Task: estimate the ML-r2SCAN result for the neutral niobium vacancy in Nb8Ni4B19 (P-3m1, No. 164) (Nb-rich growth conditions).
Answer: defect formation energy 2.89 eV

Q: What does ML-PBEsol give for Cu2HgGeTe4 (I2_12_12_1, No. 24)?
A: The E_form is -0.05 eV per atom.